Approximate values: calculated results with some random noise added.

For reference, the approximate r²SCAN transition level above valence band (-1/-2) for interstitial oxygen (O_i) in α-quartz silica is 4.2 eV.
The approximate r²SCAN data give the segregation energy at the deepest site for In in Ta at 450 K as -0.27 eV.
Note that the approximate HSE transition level below conduction band (-1/-2) for Be on Ga's site next to Ca on Ga's site in wurtzite GaN (P63mc) is about 2.18 eV.
Result for Be migration by the interstitial mechanism in BN (P63/mmc, hexagonal, charge +2), approximate HSE level, migration barrier (within the (0 0 1) plane): about 0.71 eV.
The approximate HSE binding energy (positive if they attract) (between neutral defects) for a substitutional gallium impurity at the aluminum site neighboring a substitutional germanium impurity at the aluminum site (GaAl–GeAl) in w-aluminum nitride is 0.3 eV.
Q: What is the approximate HSE binding energy (positive if they attract) (between neutral defects) for a substitutional tantalum impurity at the hafnium site neighboring a missing zirconium atom (TaHf–VZr) in ordered Hf0.5Zr0.5O2 (Pc, ordered alloy) (remark: the host may rearrange around Ta_Hf–v_Zr(0); Ta_Hf–v_Zr can rearrange into a lower defect; v_Zr(0) can rearrange into a lower defect; the host may rearrange around v_Zr(0); v_Zr can rearrange into a lower defect)? A: about 3.6 eV.
As for Bi in place of Ge or Si at the interface of Si0.5Ge0.5 on Si(111) (1.95×10¹⁴ per cm²) (remark: the alloy is an ordered stand-in), the energy relative to the main interface site (in place of Ge, in the interior of Si0.5Ge0.5) with approximate HSE comes out at 0.05 eV.
Going by approximate HSE, the binding energy (positive if they attract) (Fermi level at the conduction band's bottom) for Ge on Ga's site next to Si on Ga's site in wurtzite GaN (P63mc) should be -0.4 eV.
At the approximate HSE level, the energy relative to the main interface site (in place of N, in the fourth atomic layer of GaN) for the Al0.25Ga0.75N/GaN(0001) heterostructure with an interfacial N atom replaced by S (2.85×10¹⁴ atoms/cm²) is 0.0 eV.
Question: For a-HfSiO4 covered by crystalline WN, interfacial oxygen 4.5 nm⁻² (remark: a learned potential made the glass), what is the unrelaxed work of separation in approximate r²SCAN? Answer: 2.2 J/m².
When N in place of As or P at the interface of In0.5Ga0.5P on GaAs(001) (1.56×10¹⁴ per cm²) is treated with approximate r²SCAN, the shift of the band offsets (In0.5Ga0.5P less GaAs) is -0.01 eV.
If approximate r²SCAN+rVV10 with HSE06 band edges is used for an InSb(110) [F-43m]/CeO2(110) [Fm-3m] junction, the resulting conduction offset (film less substrate) is -1.84 eV.
The table lists the approximate r²SCAN energy relative to the main interface site (in place of Ga, in the third atomic layer of GaN) for substitutional Zn on the Al or Ga site at the AlN/GaN(0001) heterointerface (2.85×10¹⁴ atoms/cm²) as about 0.0 eV.
Note that the approximate r²SCAN with HSE06 band edges hole barrier for the interface between HfIr3 and AlGaN2(0001) (remark: this method failed its lab check) is about 3.36 eV.
With approximate r²SCAN+rVV10 with HSE06 band edges, the electron barrier from the lower sheet into the upper for the 2D heterostructure Mo0.5W0.5Se2/GaS is -0.3 eV.
If approximate r²SCAN is used for migration of the fluorine interstitial in zircon-type ZrSiO4 (I41/amd, +1 charge state) (remark: At the highest saddle the closed shell isn't the lowest electronic state), the resulting upper bound on the migration barrier (in all three dimensions) is 1.7 eV.
In this work, the metastable transition level below conduction band (0/-1) for a substitutional germanium impurity at the silicon site neighboring the copper interstitial (Ge_Si–Cu_i) in low quartz (silica) (remark: the host may rearrange around Ge_Si–Cu_i(-1)) at the approximate HSE level is about 3.81 eV.
